Estimates, from a fitted model

# ML-estimated highest phonon frequency [cm-1]; ML-estimated volume per atom [Å³/atom]; ML-estimated thermal conductivity κ [W/mK]; ML-estimated bulk modulus B [GPa]; ML-estimated shear modulus [GPa]
Sc6Te2Cu: 252 22.1 4.84 72 34.9
K2SCl6: 390 26.1 0.97 17.1 8.3
B2Te2O0.75Se0.25: 1484 24.2 3.04 17.6 11.2
Cs2CoI4: 185 46.6 0.58 10.0 4.82
SmNO4: 1335 12.50 2.67 81 31.2
Ba2Te2Cr2O11: 736 14.52 3.67 93 43.6
GdCa2O5: 734 13.61 2.29 112 53
NaS3CRhF2: 1290 18.17 1.98 22.5 12.5